ML-r2SCAN gives SnPd3K2Se6 (R-3m) a hole effective mass m_p* of 1.67 m₀.

ML-r2SCAN gives the NbPdBa2O6(1 1 1) surface (Fm-3m) a WF of 3.58 eV.

ML-r2SCAN+rVV10 with HSE06 band edges gives the Cu3Ge(001)/Ca4P2O(001) interface (remark: this method failed a lab check) an electron Schottky barrier of 0.79 eV.

ML-r2SCAN predicts that the AsSc6Se4(1 3 0) surface (Cmcm) has a WF of 3.05 eV.

ML-RPBE predicts that the Fe6Cd4O12Te(3 1 0) surface (I-43m) has a RPBE ΔE_ads(*O) of 1.80 eV.

ML-r2SCAN+rVV10 gives In2Ag2TeSe3 (C2) (remark: without LO-TO splitting) a highest Γ-point phonon frequency of 206 1/cm.

ML-r2SCAN predicts that RhNiP6 (C2/m) has an electrical resistivity at 300 K of 86 uOhm cm.

ML-r2SCAN+rVV10 predicts that a Ru5Si3(110)/Cs2SnCl6(100) stack (remark: this method failed a lab check) has a work of separation W_sep of 0.40 J m⁻².

ML-r2SCAN+D4 predicts that the (01-12) surface of MgAl (R-3m) has a WF of 3.78 eV.

ML-r2SCAN+rVV10 predicts that CuZn(110) on VN(110) (rock salt structure) (remark: this method failed a lab check) has a work of separation W_sep of 2.65 J m⁻².

ML-r2SCAN predicts that a-Si0.64Y0.23Sr0.13O1.009N0.497 (remark: a learned potential made the glass) has an energy of formation of -2.53 eV atom⁻¹.

ML-r2SCAN+rVV10 gives a-Si49C7H44 (at.%, density 2.000 g/cm³) (remark: a learned potential made the glass) a formation energy E_f of 0.15 eV atom⁻¹.

ML-r2SCAN and r2SCAN+rVV10 gives SnTeO4 (C2/m) an optical permittivity ε_opt of 4.70.

ML-r2SCAN gives K3AsO4 (Cccm) an ε_s of 7.2.

ML-r2SCAN gives Pt alloyed with Te (T = 600 K) an intergranular segregation free energy of -0.75 eV.

ML-r2SCAN predicts that the Sc4C4I(11-22) surface (P31m) has a r2SCAN-calculated nitrogen adsorption energy ΔE_N of -1.81 eV.

ML-r2SCAN+rVV10 gives amorphous 64La2O3·19Sc2O3·17Al2O3 (remark: a learned potential made the glass) a density of 5.50 g/cc.

ML-r2SCAN gives a Ta3Bi gate on a-ZrO2, with 2 O/nm² at the interface (remark: a learned potential made the glass; this method failed a lab check) a gate electrode EWF of 3.96 eV.

ML-HSE06 gives C13H18ClNO2 (P-1) a predicted band-gap energy of 4.24 eV.

ML-r2SCAN and r2SCAN+rVV10 predicts that SnCs2S3 (C2/m) has an ε_s of 7.3.

ML-RPBE gives the Ag4Zn5ScBa(2 0 1) surface (Pmma) a RPBE ΔE_ads(*C) of 2.78 eV.

ML-r2SCAN+rVV10 gives amorphous 63.2TiO2·28BaO·3.6La2O3·5.2SnO2 (remark: a learned potential made the glass) a Young's modulus of elasticity of 79 GPa.

ML-r2SCAN with HSE06's shift predicts that a-(La2O3)0.95(B2O3)0.05 (remark: a learned potential made the glass; this method failed a lab check) has a predicted Tauc gap of 4.89 eV.

ML-r2SCAN with HSE06 band edges predicts that O on F's site in CaAlF5 (C2/c) (in the growth that favours it most) (remark: further charges may be stable) has an E_form (E_F at midgap) of 1.02 eV.